Machine-learning estimates, not calculations

Calculations on a Li interstitial next to an extra, interstitial Ni atom in wurtzite GaN with ML-estimated HSE06 (remark: shallow levels aren't counted) yield a (+2/+1) level measured from the valence band maximum of 1.31 eV.
With ML-HSE06, we obtain for the nearest-neighbour configuration of Mo substituting for Ga and a vacancy on the Ga sublattice in β-Ga2O3 (remark: shallow levels aren't counted) a transition level above valence band (-1/-2) of 2.91 eV.
Calculations on the first-neighbour pair formed by Ca on the In sublattice and the S-on-O substitution in bixbyite In2O3 with ML-predicted HSE06 (remark: shallow levels aren't counted) yield a (+5/+3) level measured from the valence band maximum of 1.11 eV.
With ML-predicted HSE06, we obtain for Ta on Si's site next to a vacancy of Si in Si2N2O (Cmc21) (remark: shallow levels aren't counted) a transition level above valence band (+2/+1) of 0.09 eV.